Surrogate-model predictions

Y(0001)/NbB(010) | estimated r2SCAN+rVV10 (remark: this method has passed no lab check, and failed one on pairs that react) | work of interfacial separation per unit area: 3.35 J m⁻²
cubic TmMg(100) with a tetragonal MoO2(101) overlayer | estimated r2SCAN+rVV10 | interface separation energy: 4.2 J m⁻²
ferroelectric orthorhombic HfO2(100) with a δ-NbN(100) overlayer | estimated r2SCAN+rVV10 (remark: this method failed a lab check: work of separation) | interface separation energy: 2.14 J m⁻²
cubic Li2Te(111) with a tetragonal YPO4(100) overlayer | estimated r2SCAN+rVV10 | interface separation energy: 0.55 J m⁻²
Au(111)/RuSi(110) | estimated r2SCAN+rVV10 (remark: this method has passed no lab check, and failed one on pairs that react) | work of interfacial separation per unit area: 2.43 J m⁻²
Fm-3m NaF(100) on Fm-3m RbI(100) | estimated r2SCAN+rVV10 | interface separation energy: 0.22 J m⁻²
Fm-3m Pb(111) on P-31m CaSb2O6(10-11) | estimated r2SCAN+rVV10 (remark: this method failed a lab check: work of separation) | interface separation energy: 0.9 J m⁻²
NiAl(110) on Mo2N(101) (anti-anatase structure) | estimated r2SCAN+rVV10 (remark: this method has passed no lab check, and failed one on pairs that react) | work of interfacial separation per unit area: 2.99 J m⁻²